Surrogate-model predictions

We ran ML-r²SCAN+rVV10 on hexagonal Co(0001) deposited on SiTe2(0001) and found that its ideal work of separation is 1.92 J m-2.